## Rb4ZnHf2O7 (space group P-1)
ML-r2SCAN meta-GGA results
ΔE_f: -2.5 eV/atom